Machine-learning estimates, not calculations

surrogate r²SCAN+rVV10 run on P4_2/mnm CoGa3 (111) covered by I4/mcm Ta2Si (112) finished: ideal work of separation (W_sep) = 3.51 J/m^2
surrogate r²SCAN+rVV10 run on Fm-3m Al (110) covered by P2_1/c Pd7Se2 (001) finished: ideal work of separation (W_sep) = 3.8 J/m^2
surrogate r²SCAN+rVV10 run on Fddd RuGa2 (010) covered by I4/mmm VNi3 (112) (remark: this method failed a lab check: work of separation) finished: ideal work of separation (W_sep) = 3.89 J/m^2
surrogate r²SCAN+rVV10 run on I4/mmm TiAl3 (112) covered by I4/mmm TiH2 (112) finished: ideal work of separation (W_sep) = 2.38 J/m^2
surrogate r²SCAN+rVV10 run on P6_422 TaSi2 (10-10) covered by Pm-3n V3Sb (100) finished: ideal work of separation (W_sep) = 4.11 J/m^2
surrogate r²SCAN+rVV10 run on Cu(001) on ZrSi2(001) (C49 structure) (remark: this method has passed no lab check, and failed one on pairs that react) finished: separation work = 2.98 J/m^2
surrogate r²SCAN+rVV10 run on film of Ga (010) on Ta-terminated Ta2N (10−11) (remark: this method has passed no lab check, and failed one on pairs that react) finished: separation work = 3.83 J/m^2
surrogate r²SCAN+rVV10 run on Cmc2_1 Si2N2O (100) covered by I4/mcm TiSb2 (110) (remark: this method failed a lab check: work of separation) finished: ideal work of separation (W_sep) = 2.61 J/m^2